# Output of a DFT surrogate for real and hypothetical materials

Calculations on La2Ni2B in Immm with ML-r²SCAN yield an interband ε2 (1 eV) of 34.

With ML-r²SCAN, we obtain for Sr12Ca5MgIn9Si4 in P3m1 an interband ε2 (1 eV) of 22.